# Predictions of a model fitted to DFT

| Compound | Space group | Case | Method | Remark | Result |
|---|---|---|---|---|---|
| Cu2MnSiS4 | Pmn21 | - | ML-HSE06 | - | predicted band gap 2.87 eV |
| Ca6AlCr3Si6O24 | C2/c | neutral O vacancy, O-rich | ML-r2SCAN+U | - | defect formation energy 5.66 eV |
| MoW2Se6(11-20) surface | P3m1 | from the bulk band edges | ML-r2SCAN+rVV10 | - | ionization potential 5.14 eV |
| CuZn(110) deposited on KTaO3(110) | - | - | ML-r2SCAN+rVV10 | this method failed a lab check | work of separation 0.73 J/m² |
| sodium bromide(110) surface | F-43m | - | ML-r2SCAN+rVV10 | - | surface energy 0.24 J/m² |
| Cmc21 Cs2Se3(110) on I-42d CuInS2(101) | - | - | ML-r2SCAN+rVV10 with HSE06 band edges | - | valence offset (film less substrate) -0.04 eV |
| monoclinic Ni3Sn4(100)/orthorhombic AlGaN2(010) [wurtzite (10-10)] Schottky contact | - | - | ML-r2SCAN+rVV10 with HSE06 band edges | this method failed a lab check | electron barrier 2.20 eV |
| NbMg2LaN4 | Pmn2_1 | C substituting for N (CN), under the most favorable growth conditions for the defect | ML-r2SCAN with HSE06 band edges | further charges may be stable | formation energy with Fermi level in mid gap 1.75 eV |